ML estimates for real and hypothetical materials (not simulated directly):

Al(001) bonded to Li2O(111)
functional: ML-r²SCAN+rVV10 with HSE06 band edges
n-type Schottky barrier height: 5.0 eV

BAs(110) with a CuScS2(11-20) overlayer
functional: ML-r²SCAN+rVV10 with HSE06 band edges
valence band offset E_v(film) − E_v(substrate): -0.7 eV

AuCo4Ga2NiSn4 (No. 7), (110) face
functional: an ML model of the study of adsorption in HSE06 (starting from r²SCAN's structures)
energy of adsorption of OH from the Heyd–Scuseria–Ernzerhof (HSE06) functional: -0.2 eV

Au(001) bonded to KCl(110)
functional: ML-r²SCAN+rVV10 with HSE06 band edges
n-type Schottky barrier height: 3.4 eV